According to ML-DFT (r2SCAN), RbCu$_2$TaTe$_4$ (rubidium copper tantalum telluride) (No. 40) has a hole eff. mass of 0.84 m_e.